Machine-learning estimates, not calculations

* monoclinic Ga2O3, N substituting for O and interstitial O on neighbouring sites: ML-estimated HSE06 (remark: shallow levels aren't counted) (+3/+2) level measured from the valence band maximum 1.23 eV
* 2H-WS2, interstitial Cu beside substitutional Nb on the W sublattice: surrogate HSE06 energy gain upon Nb_W(-1) + Cu_i(+1) → Nb_W–Cu_i(0) 0.64 eV